ML estimates for known or invented materials (not calculations)

With an ML model of the study of a defect (r2SCAN, against HSE06's band edges, with one trapped carrier's self-interaction removed), we obtain for a hydrogen interstitial defect (H_i) in orthorhombic Mg2AsN3 in Cmc21 (remark: further charges may be stable) a defect's formation energy in mid-gap, under the growth that favours it of 1.24 eV.
Calculations on amorphous Al90Y6Hf4 oxide with ML-r2SCAN+rVV10 (remark: a learned potential made the glass) yield a formation energy of -3.29 eV/atom.
With ML-r2SCAN+U, we obtain for tetragonal Ni2AgRb2F7 in I4/mmm a mean electron effective mass of 0.68 electron masses.
Calculations on a substitutional cobalt impurity at the mercury site (Co_Hg) in orthorhombic BeHgSe2 in Pna21 with ML-HSE06 (remark: further charges may be stable) yield a transition level above valence band (0/-1) of 1.91 eV.
With ML-r2SCAN, we obtain for PtAuGa in C2/m a plasma frequency of 6.31 eV.
Calculations on the (10-14) surface of Zn3Sn3O6N2 in R-3m with ML-r2SCAN yield a surface energy of 1.26 J/m².
With ML-r2SCAN, we obtain for a monoclinic Mo6CuSe6(001) slab in C2/m a work function of 5.28 eV.
With ML-HSE06, we obtain for triclinic MoRb2As2O9 in P-1 a predicted band gap of 4.30 eV.
Calculations on an orthorhombic Ag2GeSeS2(010) slab in Imm2 (from the bulk band edges) with ML-HSE06 yield an ionization potential of 5.81 eV.
Calculations on cubic iridium(110)/cubic boron nitride (110) with ML-r2SCAN+rVV10 (remark: this method failed a lab check) yield a work of separation of 2.47 J/m².
Calculations on a monoclinic Ba2GeP2(11-1) slab in P21/c (from the bulk band edges) with ML-HSE06 yield an ionization potential of 3.06 eV.
With ML-r2SCAN, we obtain for monoclinic Pt18Tl3Al36Sr4 in P2 a predicted band gap of 0.00 eV.
Calculations on a trigonal WSc2Ba3O9(10-10) slab in P-3m1 (from the bulk band edges) with ML-r2SCAN yield an ionization potential of 5.56 eV.
With ML-HSE06 with spin–orbit coupling, we obtain for the junction between In0.375Ga0.625As and AlAs0.3125P0.6875 on a (001) GaP substrate (remark: this method failed a lab check) an electron barrier from the first layer into the second of -0.09 eV.
With ML-HSE06 with spin–orbit coupling, we obtain for AlAs0.1875P0.8125/Al0.5625Ga0.4375P on InP(001) (remark: this method failed a lab check) a hole barrier from the first layer into the second of -0.19 eV.
Calculations on a rhombohedral nickel(II) sulfide (02-21) contact on tetragonal InGaSb2(001) [zincblende (100)] with ML-r2SCAN+rVV10 with HSE06 band edges (remark: this method failed a lab check) yield an electron barrier of 0.26 eV.
Calculations on a neutral O vacancy in Ag2InScO4 in P-3m1 (O-rich) with ML-r2SCAN yield a formation energy of 3.81 eV.
With ML-HSE06, we obtain for a substitutional fluorine impurity at the oxygen site (F_O) in orthorhombic Na2RbBO3 in Pmmn (remark: further charges may be stable) a transition level above valence band (+1/0) of 4.18 eV.
With ML-r2SCAN+D3, we obtain for Ge34Sb16Te31Se19 glass (remark: a learned potential made the glass) a formation energy of -0.01 eV/atom.
With ML-r2SCAN, we obtain for In13.9Sn13.9Zn11.9O60.4 glass (remark: a learned potential made the glass) a static dielectric constant of 15.3.
With ML-r2SCAN+rVV10 with HSE06 band edges, we obtain for rhodium(111) on a lanthanum indate (100) substrate an electron barrier of 1.84 eV.
Calculations on LiFe4B4 in P42/n with ML-r2SCAN yield a resistivity at 300 K of 103 μΩ cm.
With an ML model of a learned potential, we obtain for As13Te87 glass a density of 5.77 g/cm³.
Calculations on MgMo4Ir5 in P4/mmm with ML-r2SCAN yield a bulk modulus of 277 GPa.